Ba<sub>2</sub>LaY<sub>4</sub>Sn<sub>4</sub>Au (#129)
functional: ML-r²SCAN
energy width ΔE of the hyperbolic window: 0.000 eV

intermetallic BaCo<sub>4</sub>Cu<sub>8</sub> (#139)
functional: ML-r²SCAN
energy width ΔE of the hyperbolic window: 0.000 eV

LaZnAl3 (Pmma)
functional: ML-r²SCAN
energy width ΔE of the hyperbolic window: 0.000 eV

intermetallic Ta<sub>4</sub>Mo (#166)
functional: ML-r²SCAN
energy width ΔE of the hyperbolic window: 0.000 eV

intermetallic TiNi<sub>15</sub>Ir<sub>4</sub> (#123)
functional: ML-r²SCAN
energy width ΔE of the hyperbolic window: 0.000 eV

intermetallic Ba<sub>3</sub>Sr<sub>6</sub>Ca<sub>2</sub> (#12)
functional: ML-r²SCAN
energy width ΔE of the hyperbolic window: 0.000 eV

La<sub>2</sub>YGa<sub>2</sub>SbC<sub>3</sub> (#129)
functional: ML-r²SCAN
energy width ΔE of the hyperbolic window: 0.010 eV

Ca<sub>3</sub>Mg<sub>2</sub>Sc<sub>9</sub>Al<sub>4</sub>Pd<sub>40</sub> (#59)
functional: ML-r²SCAN
energy width ΔE of the hyperbolic window: 0.000 eV